ML-r²SCAN+rVV10 with HSE06 band edges gives Ca$_2$Pt$_3$O$_8$ (0001) covered by Pd$_2$Si (10$\bar{1}$0) (remark: this method failed a lab check) an electron barrier of 1.28 eV. ML-r²SCAN+rVV10 with HSE06 band edges predicts that Mo (110) on top of scheelite-structured CaMoO$_4$ (001) has an electron barrier of 0.64 eV. ML-r²SCAN+rVV10 gives the (001) surface plane of tetragonal Be$_4$CdGe$_2$Bi$_2$Te$_{11}$ [I$\bar{4}$m2] a surface energy of 0.32 J/m2. ML-r2SCAN predicts that the Er–Y antisite pair in monoclinic Lu$_2$ErYP$_4$ [P2/m] (charge: 0) has an energy to exchange two nearby atoms of -0.01 eV. ML-r²SCAN+rVV10 gives rhombohedral Ge$_9$As$_4$S$_{15}$ [R3m] a hole mass of 1.45 m_e. ML-r²SCAN with HSE06 band edges gives the TiS–Si (001) interface (remark: this method failed a lab check) an electron barrier of 0.38 eV. ML-r²SCAN+rVV10 with HSE06 band edges predicts that BaZnF$_4$ (110) covered by TiN (100) (remark: this method failed a lab check) has an electron barrier of 1.26 eV. ML-r2SCAN gives monoclinic YCrN$_3$ [P2$_1$/m] (300 K) an isotopically pure lattice thermal conductivity of 10.7 W/(m K). ML-r2SCAN gives the (100) surface plane of tetragonal Y$_2$RuInC [P4/mmm] a surface energy of 1.40 J/m2. ML-r2SCAN predicts that monoclinic ScWN$_3$ [C2/m] has an energy of formation of -1.11 eV/atom. ML-r²SCAN with HSE06's shift gives Al$_{24}$B$_5$Se$_{71}$ glass (remark: a learned potential made the glass; this method failed a lab check) an estimated Tauc gap of 1.88 eV. ML-r²SCAN+rVV10 predicts that Hf (0001) on top of Ta-terminated CuAl2-structured Ta$_2$B (001) (remark: this method failed a lab check) has a work of separation of 4.30 J/m². ML-HSE06 predicts that orthorhombic PrBS$_3$ [Pna2$_1$] has an electronic permittivity of 5.74. ML-r2SCAN gives hexagonal Y$_2$Sc$_3$Cr$_3$PdN$_8$ [P6$_3$/mmc] an energy of formation of -1.41 eV/atom. ML-r2SCAN predicts that DyIr4B [P3121] (remark: 4f levels left out) has an estimated band gap of 0.00 eV. ML-r²SCAN+rVV10 predicts that 69.4In$_2$O$_3$–19.8ZnO–6.3Al$_2$O$_3$–4.5Ga$_2$O$_3$ glass (mol%) (remark: a learned potential made the glass) has a formation energy of -1.87 eV/atom. ML-r²SCAN+rVV10 gives orthorhombic Ba$_2$ZnSe$_3$ [Pnma] a mean lattice thermal conductivity with one isotope of each element at 300 K by the Boltzmann equation in r2SCAN of 1.62 W/(m K). ML-HSE06 + spin-orbit coupling gives CdTe/CdS0.375Te0.625 on CdTe(001) (remark: this method failed a lab check) a hole barrier from the first layer into the second of 0.10 eV. ML-r²SCAN+rVV10 with HSE06 band edges gives Pa-3 RuS2(100) on Ibam SiSe2(010) a valence offset (film less substrate) of 0.76 eV. ML-r²SCAN+rVV10 gives Al$_{39}$C$_{38}$Fe$_{11}$N$_{12}$ glass (2.341 g/cc) (remark: a learned potential made the glass) a formation energy of -0.09 eV/atom. ML-r2SCAN gives the (11$\bar{1}$) surface plane of monoclinic Na$_4$Fe$_2$O$_5$ [C2/c] an ionization energy of 3.66 eV. ML-r2SCAN gives tetragonal CaRu$_2$Ge$_2$ [I4/mmm] a mean linear thermal expansion at 300 K of 8.8 ppm/K. an ML model of the study of adsorption in HSE06 (starting from r²SCAN's structures) gives the (110) surface plane of tetragonal BaMo$_4$N$_5$ [P4/mmm] an adsorption energy of Cl by HSE06 of -2.08 eV. ML-r2SCAN predicts that OMn3 [P-1] has an energy of formation of -0.89 eV/atom.